Ga3SnGe2 in P2/m was studied in ML-r²SCAN, where its ν equals 0.276.
Hf2Nb3Si4 in C2/m was studied in ML-r²SCAN, where its ν equals 0.247.